# Learned estimates of DFT results for possibly hypothetical materials (not calculations)

## ZnCa$_{3}$Si$_{2}$ (P2$_{1}$/c)
ML-r²SCAN shifted to the HSE06 gap results
birefringence value (Δn) at λ = 589 nm: 0.85

## Mo$_{2}$Cs$_{3}$AgO$_{8}$ (P4$_{2}$/m)
ML-r²SCAN shifted to the HSE06 gap results
birefringence value (Δn) at λ = 589 nm: 0.0157